Properties predicted by machine learning (not simulated directly)

| compound | symmetry | functional | r²SCAN energy gap with spin-orbit interaction [eV] |
|---|---|---|---|
| orthorhombic BiSbO2F2 | Pnma | ML-r²SCAN + spin-orbit coupling | 3.1 |
| monoclinic ScThN2At | P21/m | ML-r²SCAN + spin-orbit coupling | 2.0 |
| orthorhombic CsAgS | Cmcm | ML-r²SCAN + spin-orbit coupling | 2.3 |
| orthorhombic PtGa3As2S2 | C222 | ML-r²SCAN + spin-orbit coupling | 0.2 |
| orthorhombic GaBr | Cmcm | ML-r²SCAN + spin-orbit coupling | 1.5 |
| monoclinic Li5AuF4 | Cm | ML-r²SCAN + spin-orbit coupling | 1.8 |
| trigonal AgSbTeO6 | P-31c | ML-r²SCAN + spin-orbit coupling | 0.6 |
| triclinic BaCr3SiB8O24 | P-1 | ML-r²SCAN + spin-orbit coupling | 2.0 |
| monoclinic YSe2 | C2/m | ML-r²SCAN + spin-orbit coupling | 1.0 |
| C10H9HgF3N3O3S | P-1 | ML-r²SCAN + spin-orbit coupling | 3.4 |
| Si2P2O | P-3m1 | ML-r²SCAN + spin-orbit coupling | 1.9 |
| Ba3AlP3 | Pnma | ML-r²SCAN + spin-orbit coupling | 1.0 |
| monoclinic ScCl4 | C2/m | ML-r²SCAN + spin-orbit coupling | 3.0 |
| cubic Ca3NF3 | Pm-3m | ML-r²SCAN + spin-orbit coupling | 2.5 |
| C6H12Cl4F2O2Sn | P-1 | ML-r²SCAN + spin-orbit coupling | 4.4 |
| triclinic C15H10BrIS | P-1 | ML-r²SCAN + spin-orbit coupling | 2.6 |
| orthorhombic KSiO(PO4) | Pna21 | ML-r²SCAN + spin-orbit coupling | 5.9 |
| Nb2H9C13Cl | P-1 | ML-r²SCAN + spin-orbit coupling | 1.3 |
| tetragonal GaPSe4 | I-4 | ML-r²SCAN + spin-orbit coupling | 1.7 |
| cubic ScO(OH) | P213 | ML-r²SCAN + spin-orbit coupling | 5.1 |
| monoclinic Se15H10CdO6 | P2/c | ML-r²SCAN + spin-orbit coupling | 1.8 |
| orthorhombic CaB2C6 | Fmm2 | ML-r²SCAN + spin-orbit coupling | 0.5 |
| hexagonal BBr3 | P63/m | ML-r²SCAN + spin-orbit coupling | 4.1 |
| orthorhombic ScO(IO3) | Pnma | ML-r²SCAN + spin-orbit coupling | 3.8 |